Properties predicted by machine learning (not simulated directly):

When hexagonal Nb2Si [P-62m] is calculated with ML-r2SCAN, the interband ε2 (1.5 eV) is 33.5.
When tetragonal Ta5AuB2 [I4/mcm] is calculated with ML-r2SCAN, the interband ε2 (1.5 eV) is 28.0.
When tetragonal Si2As2Ir2Pd7Pt [P4mm] is calculated with ML-r2SCAN, the interband ε2 (1.5 eV) is 29.9.
We ran ML-r2SCAN on hexagonal ZrZn2 [P-62m] and found that its interband ε2 (1.5 eV) is 30.6.
When tetragonal PbCu2BS4 [I-42m] is calculated with ML-r2SCAN, the interband ε2 (1.5 eV) is 2.73.
We ran ML-r2SCAN on FVPtGe2 [Pmmm] and found that its interband ε2 (1.5 eV) is 18.6.
We ran ML-r2SCAN on monoclinic BaLa2SiIrPt2 [P2_1/c] and found that its interband ε2 (1.5 eV) is 18.3.
When monoclinic Sr8PtAu2 [C2/m] is calculated with ML-r2SCAN, the interband ε2 (1.5 eV) is 14.9.